ScMnGe [Cmcm] / ML-r²SCAN / fraction of daylight transmitted by a 10-nm-thick film 27.0 %
Sn7Ge10B10W7 [Pmn2_1] / ML-r²SCAN / fraction of daylight transmitted by a 10-nm-thick film 19.1 %